Approximate values from a learned model for known or invented materials.

With ML-r2SCAN+rVV10, we obtain for trigonal SrAg₂O₂ (strontium silver oxide) (P-3m1) an estimated least direct gap slope with log volume of -1.39 eV. With ML-hybrid DFT (HSE06), we obtain for Ag2ScInS4 (P-1) an electronic polarisability of 27.9 Å³ per formula unit. With ML-DFT (r2SCAN), we obtain for orthorhombic Bi₂(MoO₄)₃(021) (Pcca) a filled surface states above valence top of 0.226 eV. Calculations on molybdenum disulfide (0001) (P6₃/mmc) covered by rhenium (10-10) (P6₃/mmc) with ML-r2SCAN+rVV10 with HSE06 band edges (remark: this method failed a lab check) yield a hole barrier of 0.79 eV. With ML-DFT (r2SCAN), we obtain for orthorhombic La-Zr-Pt compound LaZrPt₂ (Amm2) a density of 11.8 g/cm³. With ML-DFT (r2SCAN), we obtain for trigonal Sr₃ScIr₂O₉ (strontium scandium iridium oxide) (P-3m1) a states at Fermi level of 0.219 per eV per atom. With ML-DFT (r2SCAN), we obtain for monoclinic NaVP₂Te₇ (C2) an isochoric specific heat at 298 K of 0.253 J/(g K). Calculations on cubic LiAu₂Ge (lithium gold germanide) (Fm-3m) with ML-DFT (r2SCAN) yield an elastic constant (C44) of 31.8 GPa. With ML-DFT (r2SCAN), we obtain for trigonal Sr-Be-In-Ni compound Sr₄Be₃InNi (P3m1) a resistivity times mean free path along worst axis of 52 ×10⁻¹⁶ Ω m². Calculations on monoclinic WNiP (tungsten nickel phosphide) (P2₁/m) with ML-DFT (r2SCAN) yield a cohesive energy with spin-orbit coupling of 5.54 eV/atom. Calculations on tetragonal Ba-Sr-Ir-Pd compound BaSr₂Ir₆Pd₂₇ (P4mm) with ML-DFT (r2SCAN) yield an absorption of a small sphere in water (700 to 1350 nm) of 3.68 μm²/μm³. Calculations on triclinic Ag₇AuSi₂O₈ (P1) with ML-DFT (r2SCAN) yield a density of 7.28 g/cm³. With ML-DFT (r2SCAN), we obtain for Ba3CaGeN4 (P213) a largest longitudinal e of 0.73 C/m². Calculations on hexagonal Zr₆NTe₂ (P-62m) with ML-DFT (r2SCAN) yield a reflectance (650 nm) of 56.5 %. Calculations on orthorhombic Gd₃Si₅ON₉ (Pbcm) with ML-DFT (r2SCAN) yield a highest polar longitudinal frequency of 1140 cm-1. With ML-r2SCAN shifted to the HSE06 gap, we obtain for monoclinic LiYO₂ (lithium yttrium oxide) (C2) an onset of direct absorption at 1 per μm of 6.29 eV.